Rh (111)/monolayer ZrSe₃ contact / ML-r²SCAN+rVV10 with HSE06 band edges (remark: this method failed a lab check) / Ec − EF at the interface 0.26 eV
monolayer WSe2 on NiTe2 / ML-r²SCAN+rVV10 with HSE06 band edges (remark: this method failed a lab check) / Ec − EF at the interface 1.06 eV
Ti (101̄1)/monolayer phosphorene contact / ML-r²SCAN+rVV10 with HSE06 band edges (remark: this method failed a lab check) / Ec − EF at the interface 0.94 eV
monolayer MoSe2 on Hf(0001) / ML-r²SCAN+rVV10 with HSE06 band edges (remark: this method failed a lab check) / Ec − EF at the interface 0.76 eV